ML estimates for possibly hypothetical materials (not calculations)

* amorphous tin titanium oxide (Ti/(Sn+Ti) = 0.24): ML-r2SCAN+rVV10 (remark: a learned potential made the glass) Young's modulus 127 GPa
* a-Sn0.42Zr0.24Y0.19In0.15Ox: ML-r2SCAN+rVV10 (remark: a learned potential made the glass) Young's modulus 124 GPa